Approximate values from a learned model for materials that may not exist:

When amorphous SiB0.519N0.333 (mass density 2.066 g cm⁻³) is calculated with ML-r²SCAN+rVV10 (remark: a learned potential made the glass), the formation energy E_f is 0.0 eV/atom.
When bilayer Ti2SbSe2 is calculated with ML-r²SCAN+rVV10 (remark: this method failed a lab check), the work of separation is 0.39 J/m².
When the (01-1) facet of Ca3CdNiSO8 (space group P-1) (from the bulk band edges) is calculated with ML-DFT-HSE06, the valence band maximum below the vacuum level is 5.7 eV.
When Ba3SrIn5PO10 (space group Cc) (at 300 K) is calculated with ML-DFT-r2SCAN, the lattice thermal conductivity without isotope scattering is 1.1 W m-1 K-1.